ML estimates for known or invented materials.

We ran an ML model of a dielectric-dependent hybrid with spin–orbit coupling on the β-Al$_{1.5}$Ga$_{0.5}$O$_3$–β-Al$_{0.5}$In$_{0.25}$Ga$_{1.25}$O$_3$ heterointerface, strained to β-Ga$_2$O$_3$ ($\bar{2}$01) (remark: this method failed a lab check) and found that its conduction-band offset (β-Al$_{0.5}$In$_{0.25}$Ga$_{1.25}$O$_3$ minus β-Al$_{1.5}$Ga$_{0.5}$O$_3$) is -0.9 eV.

We ran an ML model of a dielectric-dependent hybrid with spin–orbit coupling on the Ba$_{0.5}$Pb$_{0.5}$Zr$_{0.5}$Ge$_{0.5}$O$_3$–NaTa$_{0.25}$Sb$_{0.75}$O$_3$ heterointerface, strained to YScO$_3$ (001) (remark: this method failed a lab check) and found that its conduction-band offset (NaTa$_{0.25}$Sb$_{0.75}$O$_3$ minus Ba$_{0.5}$Pb$_{0.5}$Zr$_{0.5}$Ge$_{0.5}$O$_3$) is -1.4 eV.